Approximate values: calculated results with some random noise added.

According to approximate HSE, the binding energy (positive if they attract) (between neutral defects) for a titanium atom occupying a zirconium lattice site paired with a fluorine atom occupying an oxygen lattice site in m-zirconium oxide equals 1.4 eV.
The approximate PBE0 result for the transition level above valence band (+2/+1) of a vacancy on the oxygen sublattice paired with a lanthanum atom occupying a hafnium lattice site in monoclinic hafnium dioxide is 0.65 eV.
For reference, the approximate HSE transition level below conduction band (+3/+1) for an interstitial hydrogen atom paired with a vacancy on the oxygen sublattice in argutite (germanium oxide) (remark: the atom fills the vacancy) is 2.18 eV.
For the migration barrier (in all three dimensions) for Moᵢ migration in gallium(III) arsenide (F4̄3m, #216, zinc-blende, q = 0) (remark: If the spin changes on the way, to 4 unpaired electrons, the barrier in r2SCAN could be as low as 1.26 eV; If the spin changes on the way, to 4 unpaired electrons, the barrier in HSE06 could be as low as 1.27 eV; If the spin changes on the way, to 2 unpaired electrons, the barrier in r2SCAN in the smaller cell could be as low as 1.69 eV), the approximate r²SCAN value is 2.31 eV.
Method: approximate PBE0; property: binding energy (positive if they attract) (Mg_Si(-2) + O_N(+1) → Mg_Si–O_N(-1)); structure: an oxygen atom occupying a nitrogen lattice site paired with a magnesium atom occupying a silicon lattice site in β-trisilicon tetranitride; value: about 2.62 eV.
The approximate r2SCAN+rVV10 with HSE06 band edges value of the hole barrier for orthorhombic CuTe (001)/tetragonal PbTiO₃ (100) (remark: this method failed a lab check: a barrier's change between two metals on one substrate) is 1.2 eV.
Property: hole barrier from the lower sheet into the upper; system: 1L-WTe₂/1L-PtS₂ (remark: this method failed a lab check: barrier for holes); approximate r2SCAN+rVV10 with HSE06 band edges value: -2.2 eV.
For a germanium atom occupying an yttrium lattice site paired with a germanium atom occupying an yttrium lattice site in cubic yttrium(III) oxide, we find the approximate HSE transition level above valence band (+2/0) to be about 3.1 eV.
Estimated binding energy (positive if they attract) (between neutral defects) for a cadmium atom occupying an indium lattice site paired with a carbon atom occupying a phosphorus lattice site in cubic indium(III) phosphide (F4̄3m, #216) (remark: C_P–Cd_In can rearrange into a lower defect) (approximate HSE): -0.04 eV.
For 1L-WSTe/1L-WSe₂ (remark: this method failed a lab check: barrier for holes), the hole barrier from the lower sheet into the upper expected from approximate r2SCAN+rVV10 with HSE06 band edges is -0.6 eV.
The approximate r2SCAN+rVV10 with HSE06 band edges data give the hole barrier from the lower sheet into the upper for 1L-WSi₂N₄/1L-In2Se3-tet (remark: this method failed a lab check: barrier for holes) as 0.05 eV.
Checked the approximate r2SCAN+rVV10 with HSE06 band edges hole barrier for C2/m TiO(20-1) on I-42d CuAlTe2(110) (remark: this method failed a lab check: a barrier's change between two metals on one substrate) and got 0.6 eV.
For reference, the approximate r²SCAN partition energy (inside Ge less inside Si) for interstitial F at the Ge/Si(001) interface (1.69 x 10^14 cm^-2) is -0.16 eV.
The short answer is that the approximate PBE0 transition level above valence band (+3/+2) for C on O's site next to Lu on Hf's site in monoclinic HfO2 (P21/c) is about 2.98 eV.
Entry for Nb on W's site next to a vacancy of W in 2H-WS2 (P63/mmc): approximate HSE binding energy (positive if they attract) (between neutral defects) = 0.3 eV.
Property: binding energy (positive if they attract) (O_N(0) + v_N(-1) → O_N–v_N(-1)); system: a vacancy on the nitrogen sublattice paired with an oxygen-on-nitrogen antisite in disilicon dinitride oxide (Cmc2₁, #36) (remark: v_N can rearrange into a lower defect); approximate PBE0 value: about 1.90 eV.
Result for Pm-3m LuPd(110) on Pnma InSbS3(001) (remark: this method failed a lab check: a barrier's change between two metals on one substrate), approximate r2SCAN+rVV10 with HSE06 band edges level, hole barrier: 1.83 eV.
